crystal & space group & functional & hole mass [m_e] \\
\hline
erbium molybdenum fluoride (ErMoF$_{6}$) & #225 & ML-r2SCAN+U & 6.9 \\